README: all listed values are machine-learned estimates of what the stated method would give and should not be cited as calculations or measurements. Some random noise has been added.

Within the ML-predicted HSE06 approximation, the complex binding energy (> 0 is attractive) for neutral pair from neutral constituents for N on Si's site next to Ni on Si's site in zinc-blende SiGe (F-43m, an ordered alloy) takes the value 1.2 eV.
The short answer is that the ML-predicted HSE06 complex binding energy for neutral defects (> 0 is attractive) for a Cd atom occupying a Ge lattice site neighboring a Nb atom occupying a Ge lattice site in zinc blende SiGe (an ordered alloy) is 1.4 eV.
ML-predicted HSE06 capture energy (drop in energy on adding one neutral interstitial to the neutral cluster) for the S_i defect trapped by a vacancy with four Sn on neighbouring lattice sites in germanium: about 2.6 eV.
What does ML-predicted HSE06 give for the interstitial binding energy (relative to the existing neutral cluster and a distant neutral interstitial, positive if bound) of a dopant-vacancy complex of composition InV in silicon with one scandium atom in an interstitial position attached? 2.6 eV.
Within the ML-predicted HSE06 approximation, the complex binding energy for neutral pair from neutral constituents (energy cost of separating the pair) for the Ca–O complex (Ca_Si–O_i) in zinc blende Si0.5Ge0.5 (an ordered alloy) takes the value 1.65 eV.
